Approximate values: calculated results with some random noise added.

With exchange and correlation described by approximate r²SCAN with HSE06 band edges, the Schottky barrier height for holes for Si (111) with a BeAu overlayer (remark: this method failed its lab check) is about -0.1 eV.
Turning to Si (001) with a Hf3Si2 overlayer, with segregated Se (remark: this method failed its lab check), the approximate r²SCAN with HSE06 band edges Schottky barrier height for holes amounts to 1.14 eV.
The Schottky barrier height for holes for ZrSi2 on Si(001), with segregated La (remark: this method failed its lab check), according to approximate r²SCAN with HSE06 band edges, is 0.77 eV.
System: Ni3Ru on amorphous SiO2 (remark: a learned potential made the glass; doubtful); functional: approximate r²SCAN with HSE06 band edges; Schottky barrier height for holes: 5.07 eV.
In the case of β-Ga2O3 (001) with a Nb3Ga overlayer (remark: this method failed its lab check), the Schottky barrier height for holes from approximate r²SCAN with HSE06 band edges is about 3.90 eV.
For the Schottky barrier height for holes for Ba3Ni/a-SiO2 (remark: a learned potential made the glass; doubtful), the approximate r²SCAN with HSE06 band edges value is about 6.40 eV.
The value we adopt for the approximate r²SCAN with HSE06 band edges Schottky barrier height for holes of ScNi2Ga on InAlP2(001) (remark: this method failed its lab check) is 1.23 eV.
According to approximate r²SCAN with HSE06 band edges, the Schottky barrier height for holes for ScB12 on Ge(110) (remark: this method failed its lab check) equals about 0.2 eV.
Note on AlGaN2 (000-1) with a LaC2 overlayer (remark: this method failed its lab check): Schottky barrier height for holes with approximate r²SCAN with HSE06 band edges is 2.32 eV.
The approximate r²SCAN+rVV10 with HSE06 band edges value of the Schottky barrier height for holes for cubic CoSi2 (110) on top of tetragonal HgCdTe2 (112) [zincblende (110)] (remark: this method failed a lab check: a barrier's change between two metals on one substrate) is 1.0 eV.
Result for ZnO (0001) with an YSi overlayer (remark: this method failed its lab check), approximate r²SCAN with HSE06 band edges level, Schottky barrier height for holes: about 2.36 eV.
Here the Schottky barrier height for holes for Si (110) with a NiSb overlayer (remark: this method failed its lab check) is given by approximate r²SCAN with HSE06 band edges as about 0.62 eV.
Entry for Ge (110) with a MoP overlayer (remark: this method failed its lab check): approximate r²SCAN with HSE06 band edges Schottky barrier height for holes = 0.0 eV.
If approximate r²SCAN with HSE06 band edges is used for N-terminated diamond (110) with a Mo3Ga overlayer (remark: this method failed its lab check), the resulting Schottky barrier height for holes is 2.88 eV.
Property: Schottky barrier height for holes; system: hexagonal Pd2Ge (10-10) on top of cubic CaF2 (111) (remark: this method failed a lab check: a barrier's change between two metals on one substrate); approximate r²SCAN+rVV10 with HSE06 band edges value: 5.4 eV.
Evaluating the Ev(GaN) - Ev(Si0.7Al0.3O1.85) for a-Si0.7Al0.3O1.85/GaN (remark: a learned potential made the glass) with approximate r²SCAN with hybrid band edges gives 2.19 eV.
The Schottky barrier height for holes for tetragonal MoSi2 (001) on top of orthorhombic perovskite YScO3 (001) (remark: this method failed a lab check: a barrier's change between two metals on one substrate), according to approximate r²SCAN+rVV10 with HSE06 band edges, is 4.20 eV.
The short answer is that the approximate r²SCAN+rVV10 with HSE06 band edges Schottky barrier height for holes for tetragonal TiAlN2 (001) [rock salt (100)] on top of tetragonal GeO2 (100) (remark: this method failed a lab check: a barrier's change between two metals on one substrate) is about 3.5 eV.
